# Predictions of a model fitted to DFT for possibly hypothetical materials

Calculations on an intermetallic LaPt2Zn4(100) slab in P4_2/mnm, #136 with ML-r²SCAN yield a work function of 2.8 eV.

With ML-r²SCAN, we obtain for an intermetallic Ba2Ir(101) slab in Pnma, #62 a work function of 2.2 eV.

With ML-r²SCAN, we obtain for the (11-20) surface of Fe3Al2Sc in P63/mmc a work function of 4.0 eV.

With ML-r²SCAN, we obtain for an intermetallic PtAl6(111) slab in Cmcm, #63 a work function of 4.2 eV.

With ML-r2SCAN+rVV10, we obtain for the (101) facet of sodium lanthanum telluride NaLa3Te4 in I4/mmm, #139 a work function of 2.8 eV.

Calculations on an intermetallic Ti2CoMo2(11-20) slab in R-3m, #166 with ML-r²SCAN yield a work function of 4.4 eV.

With ML-r²SCAN, we obtain for the (001) surface of AcAu2Al5 in Immm a work function of 3.3 eV.

With ML-r²SCAN, we obtain for an A15 ReMo3(221) slab a work function of 4.3 eV.